Within ML-HSE06 + spin-orbit coupling, Al0.625Ga0.375As0.125P0.875/ZnS0.625Te0.375 on In0.125Al0.875As(001) (remark: this method failed a lab check) is found to have a band offset CBM(ZnS$_{0.625}$Te$_{0.375}$) − CBM(Al$_{0.625}$Ga$_{0.375}$As$_{0.125}$P$_{0.875}$) of 0.27 eV.

Within ML-HSE06 + spin-orbit coupling, the In$_{0.6875}$Al$_{0.3125}$As/ZnTe heterojunction grown on In$_{0.6875}$Al$_{0.3125}$P(110) (remark: this method failed a lab check) is found to have a band offset CBM(ZnTe) − CBM(In$_{0.6875}$Al$_{0.3125}$As) of 0.77 eV.

Within ML-HSE06 + spin-orbit coupling, the In$_{0.25}$Ga$_{0.75}$Sb/In$_{0.4375}$Ga$_{0.5625}$Sb heterojunction grown on InAs$_{0.8}$Sb$_{0.2}$(001) (remark: this method failed a lab check) is found to have a band offset CBM(In$_{0.4375}$Ga$_{0.5625}$Sb) − CBM(In$_{0.25}$Ga$_{0.75}$Sb) of 0.00 eV.

Within ML-HSE06 + spin-orbit coupling, In0.3125Ga0.6875As/In0.875Ga0.125P on InP(110) (remark: this method failed a lab check) is found to have a band offset CBM(In$_{0.875}$Ga$_{0.125}$P) − CBM(In$_{0.3125}$Ga$_{0.6875}$As) of 0.31 eV.